Estimated by a model fitted to DFT

## Si (111) (Fd-3m) on a SrCl2 (110) (Fm-3m) substrate
ML-predicted r²SCAN+rVV10 results
ideal work of separation (W_sep): 0.7 J m⁻²

## LiPb (10-11) (R-3m) on a LiB3O5 (100) (Pna2_1) substrate
ML-predicted r²SCAN+rVV10 results
remark: this method failed a lab check: work of separation
ideal work of separation (W_sep): 0.8 J m⁻²

## Pnnm CuSe2(101) on I-42m Cu2CdSnTe4(001)
ML-predicted r²SCAN+rVV10 results
remark: this method failed a lab check: work of separation
ideal work of separation (W_sep): 0.6 J m⁻²

## Zr5Te4 (110) (I4/m) on a Ni2Ge (001) (Pnma) substrate
ML-predicted r²SCAN+rVV10 results
ideal work of separation (W_sep): 2.2 J m⁻²

## Co (0001)/MgSiN2 (100) stack
ML-predicted r²SCAN+rVV10 results
remark: this method failed its lab check
separation work: 2.4 J m⁻²

## P63/mmc PtSb(10-11) on P-62m Pt2Ge(10-10)
ML-predicted r²SCAN+rVV10 results
ideal work of separation (W_sep): 2.5 J m⁻²

## TiSi (001) (Pnma) on a ZrNi3 (10-10) (P6_3/mmc) substrate
ML-predicted r²SCAN+rVV10 results
ideal work of separation (W_sep): 3.8 J m⁻²

## La2Si2O7 (011) (P2_1/c) on a GdScO3 (100) (Pnma) substrate
ML-predicted r²SCAN+rVV10 results
ideal work of separation (W_sep): 1.3 J m⁻²

## P63/mmc Be(0001) on Fm-3m Tl2PtCl6(100)
ML-predicted r²SCAN+rVV10 results
remark: this method failed a lab check: work of separation
ideal work of separation (W_sep): 0.3 J m⁻²

## P4/nmm ZrSiSe(001) on P21/m Nb2Se3(10-1)
ML-predicted r²SCAN+rVV10 results
ideal work of separation (W_sep): 0.3 J m⁻²

## P-6m2 TaN(10-10) on C2/m AlNbO4(110)
ML-predicted r²SCAN+rVV10 results
remark: this method failed a lab check: work of separation
ideal work of separation (W_sep): 0.8 J m⁻²

## P-3m1 Ta2C(10-10) on Fm-3m K2PtCl6(100)
ML-predicted r²SCAN+rVV10 results
remark: this method failed a lab check: work of separation
ideal work of separation (W_sep): 2.4 J m⁻²

## Sr (0001) (P6_3/mmc) on an InTe (100) (Fm-3m) substrate
ML-predicted r²SCAN+rVV10 results
ideal work of separation (W_sep): 1.5 J m⁻²

## Ti (0001) (P6_3/mmc) on a Ru5Si3 (100) (Pbam) substrate
ML-predicted r²SCAN+rVV10 results
ideal work of separation (W_sep): 5.6 J m⁻²

## Al (110) (Fm-3m) on a TmOI (001) (P4/nmm) substrate
ML-predicted r²SCAN+rVV10 results
remark: this method failed a lab check: work of separation
ideal work of separation (W_sep): 0.4 J m⁻²

## Cmcm Pd3Te2(110) on Fd-3m Ge(100)
ML-predicted r²SCAN+rVV10 results
remark: this method failed a lab check: work of separation
ideal work of separation (W_sep): 1.8 J m⁻²